# A fitted model's guesses for known or invented materials

orthorhombic magnesium antimonide (MgSb) (Pbca), (001) surface plane by ML-r²SCAN+rVV10 => surface energy 0.52 J/m2
orthorhombic In2SiS5 (Cmc21), neutral In-site vacancy (V(In)), In-rich by ML-r²SCAN => formation energy 3.97 eV
Ba(OH)Cl (P63mc) by ML-r²SCAN+D4 => static dielectric constant 7.4
monoclinic Bi3La6Te2Se (C2/m) by ML-r²SCAN+rVV10 => plasma frequency 3.08 eV
monoclinic BaP2Si21O48 (C2) by ML-r²SCAN+rVV10 => formation energy -2.97 eV/atom
I41/amd WB(001)/F-43m GaP(110) by ML-r²SCAN+rVV10 (remark: this method failed a lab check) => work of separation 1.79 J/m²
amorphous silicon scandium oxynitride (Sc/(Si+Sc) = 0.07, N/(N+O) = 0.36) by ML-HSE06 (remark: a learned potential made the glass) => predicted gap with tail states 4.29 eV
Cd(0001)–ML WS2 interface by ML-r²SCAN+rVV10 with HSE06 band edges (remark: this method failed a lab check) => electron barrier 0.32 eV
amorphous Si48V38Al14 oxide by ML-r²SCAN with HSE06's shift (remark: a learned potential made the glass; this method failed a lab check) => predicted Tauc gap 4.35 eV
junction between Si0.59375Ge0.40625 and Si0.5625Ge0.4375, strained to Si0.75Ge0.25 (110) by ML-HSE06 with spin–orbit coupling (remark: this method failed a lab check) => hole barrier from the first layer into the second -0.03 eV
orthorhombic barium aluminum oxide (BaAl4O7) (Pnma) by ML-r²SCAN => mean lattice thermal conductivity with one isotope of each element at 300 K by the Boltzmann equation in r2SCAN 1.99 W/(m K)
hexagonal Sm3Zn2Ag3 intermetallic (P63/mcm), (10-10) surface plane by ML-r²SCAN => surface energy 1.05 J/m2
rhombohedral La2SN (R-3m), (01-12) surface plane by ML-r²SCAN => surface energy 0.82 J/m2
a-Ta0.62Nb0.17Bi0.14Ge0.07O2.325 by ML-r²SCAN with HSE06's shift (remark: a learned potential made the glass; this method failed a lab check) => predicted Tauc gap 4.34 eV
Zn4Se3S (P-43m), Ho on Zn's site, in the growth that favours it most by ML-r²SCAN with HSE06 band edges (remark: further charges may be stable) => formation energy with Fermi level in mid gap 1.05 eV
Ag2TiBr6 (Fm-3m), (110) surface, from the bulk band edges by ML-r²SCAN+rVV10 => ionization potential 6.62 eV